Estimates for ideal, clean interfaces

| compound | theory | remark | result |
|---|---|---|---|
| FeB-type ZrSi(210) covered by Ca(001) | ML-estimated r2SCAN+rVV10 | this method has passed no lab check, and failed one on pairs that react | interfacial cleavage energy 1.7 J m-2 |
| ZrRh3(111) [Pm-3m] covered by MgAg(111) [Pm-3m] | ML-estimated r2SCAN+rVV10 | - | work of separation (WoS) 2.9 J m-2 |
| HfH2(101) [I4/mmm] covered by CuAu(110) [P4/mmm] | ML-estimated r2SCAN+rVV10 | - | work of separation (WoS) 2.5 J m-2 |
| TbMg(100) [Pm-3m] covered by VH2(111) [Fm-3m] | ML-estimated r2SCAN+rVV10 | - | work of separation (WoS) 2.5 J m-2 |
| LuS(100) [Fm-3m] covered by Zr3Al3C5(0001) [P6_3/mmc] | ML-estimated r2SCAN+rVV10 | - | work of separation (WoS) 1.7 J m-2 |
| Pm-3m ThRh3(100) on Im-3m V(100) | ML-estimated r2SCAN+rVV10 | - | work of separation (WoS) 7.1 J m-2 |
| ScRh3(111) [Pm-3m] covered by RuB2(001) [Pmmn] | ML-estimated r2SCAN+rVV10 | - | work of separation (WoS) 4.3 J m-2 |
| WSi2(110) [I4/mmm] covered by Hf(10-10) [P6_3/mmc] | ML-estimated r2SCAN+rVV10 | - | work of separation (WoS) 4.1 J m-2 |
| Ti2GaC(0001) [P6_3/mmc] covered by FeSn(0001) [P6/mmm] | ML-estimated r2SCAN+rVV10 | - | work of separation (WoS) 4.3 J m-2 |
| P4/mmm CoPt(100) on P3221 SiO2(10-10) | ML-estimated r2SCAN+rVV10 | this method failed a lab check: work of separation | work of separation (WoS) 2.2 J m-2 |
| Nb3Te4(10-10) [P6_3/m] covered by Nb5Te4(100) [I4/m] | ML-estimated r2SCAN+rVV10 | - | work of separation (WoS) 1.1 J m-2 |
| RbTmS2(0001) [R-3m] covered by In(001) [I4/mmm] | ML-estimated r2SCAN+rVV10 | this method failed a lab check: work of separation | work of separation (WoS) 0.3 J m-2 |
| Co2B(101) [I4/mcm] covered by Hf3Ge2(111) [P4/mbm] | ML-estimated r2SCAN+rVV10 | - | work of separation (WoS) 4.3 J m-2 |
| fluorite-type CoSi2(111) covered by Ir(111) | ML-estimated r2SCAN+rVV10 | this method has passed no lab check, and failed one on pairs that react | interfacial cleavage energy 4.4 J m-2 |
| Rb2PtCl6(110) [Fm-3m] covered by AlGaAs2(100) [P-4m2] [zincblende (110)] | ML-estimated r2SCAN+rVV10 | - | work of separation (WoS) 0.4 J m-2 |
| R-3m CdCl2(0001) on Pnnm RuSb2(010) | ML-estimated r2SCAN+rVV10 | - | work of separation (WoS) 0.3 J m-2 |